Approximate values: calculated results with some random noise added.

We consider the AlAs/GaAs(001) heterojunction, for which the approximate r2SCAN conduction band discontinuity ΔE$_{c}$ (positive if higher in AlAs) is about 0.34 eV.
Result for the interface between the Si$_{0.75}$Ge$_{0.25}$ film and the Si(001) substrate (remark: the alloy is an ordered stand-in), approximate r2SCAN level, conduction band discontinuity ΔE$_{c}$ (positive if higher in Si$_{0.75}$Ge$_{0.25}$): about 0.0 eV.
The table lists the approximate HSE06 conduction band discontinuity ΔE$_{c}$ (positive if higher in Si$_{0.5}$Ge$_{0.5}$) for the interface of Si0.5Ge0.5 on Si(111) (remark: the alloy is an ordered stand-in) as -0.07 eV.
Density functional theory with approximate r2SCAN puts the conduction band discontinuity ΔE$_{c}$ (positive if higher in Ge) for the Ge-on-Si(111) heterointerface at about 0.24 eV.
Our approximate HSE06 estimate of the conduction band discontinuity ΔE$_{c}$ (positive if higher in Ge) for the interface of Ge on Si0.25Ge0.75(001) (remark: the alloy is an ordered stand-in) is 0.06 eV.
Going by approximate r2SCAN, the conduction band discontinuity ΔE$_{c}$ (positive if higher in Al$_{0.25}$Ga$_{0.75}$N) for the Al$_{0.25}$Ga$_{0.75}$N/GaN(0001) heterojunction should be 0.33 eV.
We report the approximate r2SCAN conduction band discontinuity ΔE$_{c}$ (positive if higher in Si$_{0.75}$Ge$_{0.25}$) for the interface of Si0.75Ge0.25 on Si(001) (remark: the alloy is an ordered stand-in) as -0.06 eV.
What does approximate HSE06 give for the conduction band discontinuity ΔE$_{c}$ (positive if higher in Ge) of the Ge-on-Si(001) heterointerface? 0.16 eV.
